Properties predicted by machine learning for materials that may not exist

formula & theory & remark & work of separation [J/m²] \\
\hline
I4/mmm MoSi2(101)/F-43m GaAs(100) interface & ML-r2SCAN+rVV10 & this method failed a lab check & 1.92 \\
I4/mcm Nb5Si3(110) on Fm-3m Ag(111) & ML-r2SCAN+rVV10 & this method failed a lab check & 2.73 \\
Fm-3m Na2O(111)/P63/mmc YCuO2(11-22) interface & ML-r2SCAN+rVV10 & this method failed a lab check & 1.24 \\
P-3m1 CaCd2As2(0001)/P-3m1 CaMg2Bi2(0001) interface, lattice match 2 & ML-r2SCAN+rVV10 & this method failed a lab check & 0.93 \\
Fd-3m Lu2Sn2O7(110) on P-6m2 WC(10-10), fit 3 & ML-r2SCAN+rVV10 & this method failed a lab check & 1.29 \\
I41/amd Sn(101)/F-43m InP(110) interface & ML-r2SCAN+rVV10 & this method failed a lab check & 0.83 \\
Fm-3m CaSe(100)/P-4m2 InGaSb2(100) [zincblende (110)] interface & ML-r2SCAN+rVV10 & this method failed a lab check & 0.35 \\
P63/mmc Be(0001) on I41/a AgTcO4(001) & ML-r2SCAN+rVV10 & this method failed a lab check & 2.35 \\
Fd-3m ZrMo2(111)/Pa-3 MgTe2(100) interface & ML-r2SCAN+rVV10 & this method failed a lab check & 2.90 \\
P63/mmc WSe2(0001) on P-62m Pt2Ge(10-10) & ML-r2SCAN+rVV10 & this method failed a lab check & 0.82 \\
F-43m ZnTe(100)/Fm-3m LiF(100) interface & ML-r2SCAN+rVV10 & this method failed a lab check & 0.26 \\
Pnma Ni2Si(100)/R-3m RbHoO2(10-14) interface, lattice match 2 & ML-r2SCAN+rVV10 & this method failed a lab check & 1.52 \\
P-6m2 MoP(0001)/P6/mmm NdGa2(10-11) interface & ML-r2SCAN+rVV10 & this method failed a lab check & 3.44 \\
I-4 ZnAl2Se4(100)/F-43m CdTe(110) interface & ML-r2SCAN+rVV10 & this method failed a lab check & 0.29 \\
Fddd Ag2SO4(111)/P21/m PbTi3O7(001) interface & ML-r2SCAN+rVV10 & this method failed a lab check & 1.06 \\
I4/mcm Ta2Ni(211)/Pm-3m NdCd(100) interface & ML-r2SCAN+rVV10 & this method failed a lab check & 3.23 \\